Approximate values: calculated results with some random noise added.

If approximate HSE06 is used for P on Ge's site next to P on Ge's site in α-quartz GeO2 (P3121) (remark: the host may rearrange around P_Ge–P_Ge(0)), the resulting pair binding energy (neutral pair from neutral constituents, positive means attraction) is about 2.0 eV.
System: Mg on Al's site next to a vacancy of La in rhombohedral LaAlO3 (R-3c) (remark: the host may rearrange around Mg_Al–v_La(0)); functional: approximate HSE06; pair binding energy (neutral pair from neutral constituents, positive means attraction): about 2.0 eV.
Next is substitutional Zr on the Ga site paired with a Ga-site vacancy in β-Ga2O3 (C2/m) (remark: Zr_Ga–v_Ga can rearrange into a lower defect; v_Ga can rearrange into a lower defect), where approximate HSE06 puts the pair binding energy (neutral pair from neutral constituents, positive means attraction) at 3.60 eV.
When substitutional Zr on the Sc site paired with a Sc-site vacancy in bixbyite Sc2O3 is treated with approximate HSE06, the pair binding energy (neutral pair from neutral constituents, positive means attraction) is 3.45 eV.
Result for P on Si's site next to interstitial F in alpha-quartz SiO2 (P3221) (remark: P_Si–F_i(0) is lower with its parts further apart; F_i can rearrange into a lower defect), approximate HSE06 level, pair binding energy (neutral pair from neutral constituents, positive means attraction): 5.11 eV.
Method: approximate HSE06; property: pair binding energy (neutral pair from neutral constituents, positive means attraction); structure: substitutional B on the Ga site paired with substitutional N on the As site in ZB GaAs; value: about -0.45 eV.
In this work, the pair binding energy (neutral pair from neutral constituents, positive means attraction) for substitutional O on the N site paired with an O interstitial defect in β-Si3N4 (remark: the host may rearrange around O_N(0)) at the approximate HSE06 level is about 4.12 eV.
The approximate HSE06 pair binding energy (neutral pair from neutral constituents, positive means attraction) for Al on Si's site next to P on Si's site in diamond cubic Si (Fd-3m) is about 2.2 eV.
The pair binding energy (neutral pair from neutral constituents, positive means attraction) that approximate HSE06 assigns to a substitutional Bi atom paired with a substitutional Bi atom in Ge-I is about -0.30 eV.
With approximate HSE06, the pair binding energy (neutral pair from neutral constituents, positive means attraction) for F on O's site next to a vacancy of Hf in HfZrO4 (Pc, an ordered alloy) (remark: the host may rearrange around F_O–v_Hf(0); F_O–v_Hf can rearrange into a lower defect; v_Hf(0) can rearrange into a lower defect; the host may rearrange around v_Hf(0); v_Hf can rearrange into a lower defect) is about 4.50 eV.
Q: What is the approximate HSE06 pair binding energy (neutral pair from neutral constituents, positive means attraction) for substitutional La on the Hf site paired with an O-site vacancy in monoclinic HfO2 (P2_1/c)? A: 3.72 eV.
Modelling substitutional Ca on the Al site paired with an Al-site vacancy in α-Al2O3 (R-3c) (remark: Ca_Al–v_Al(0) can rearrange into a lower defect; Ca_Al–v_Al can rearrange into a lower defect; v_Al can rearrange into a lower defect) with approximate HSE06, one finds that the pair binding energy (neutral pair from neutral constituents, positive means attraction) is about 1.86 eV.
Q: What is the approximate HSE06 pair binding energy (neutral pair from neutral constituents, positive means attraction) for substitutional Ba on the Hf site paired with substitutional Ta on the Hf site in monoclinic HfO2 (P2_1/c) (remark: the host may rearrange around Ba_Hf(0))? A: 3.81 eV.
We report the approximate HSE06 pair binding energy (neutral pair from neutral constituents, positive means attraction) for Be on Ga's site next to Te on Sb's site in zinc-blende GaSb (F-43m) as about 0.17 eV.
The approximate HSE06 result for the pair binding energy (neutral pair from neutral constituents, positive means attraction) of F on O's site next to Mg on Ti's site in rutile TiO2 (P42/mnm) (remark: sensitive to the host's soft mode) is 2.4 eV.
Approximate HSE06 | B on Si's site next to a vacancy of Ge in zinc-blende SiGe (F-43m, an ordered alloy) (remark: B_Si–v_Ge(0) can rearrange into a lower defect; B_Si(-1) can rearrange into a lower defect; v_Ge(0) can rearrange into a lower defect) | pair binding energy (neutral pair from neutral constituents, positive means attraction) | about 0.98 eV
In this work, the pair binding energy (neutral pair from neutral constituents, positive means attraction) for substitutional C on the O site paired with substitutional S on the O site in monoclinic HfO2 (remark: a level of C_O–S_O may be missing) at the approximate HSE06 level is 1.93 eV.
